Estimated by a model fitted to DFT

When the (Mg_Ga + Mo_Ga) complex in beta-Ga2O3 is calculated with estimated HSE06 (remark: shallow levels aren't counted), the E(2+/+) - E_VBM is 1.73 eV.